Estimates from a network trained on simulations:

Compound & Symmetry & Theory & Remark & Maximum zone-center phonon frequency (no LO-TO splitting) [cm-1] \\
\hline
MgCdTe2 & P-4m2 & ML-r2SCAN+rVV10 & without LO-TO splitting & 260 \\
RaCO3 & Pnma & ML-r2SCAN & without LO-TO splitting & 1502 \\
Hf7Be16SnO32 & P1 & ML-r2SCAN & without LO-TO splitting & 958 \\
GeRu4SiO7(GaO3)2 & P1 & ML-HSE06 & without LO-TO splitting & 873 \\
Co18SiB16Sb3 & Cmm2 & ML-r2SCAN & without LO-TO splitting & 916 \\
Rb2Mn3Se4 & Ibam & ML-r2SCAN+rVV10 & without LO-TO splitting & 255 \\
LiAgSiTe3 & Cc & ML-r2SCAN+rVV10 & without LO-TO splitting & 414 \\
MgCrP2O7 & C2 & ML-HSE06 & without LO-TO splitting & 1179 \\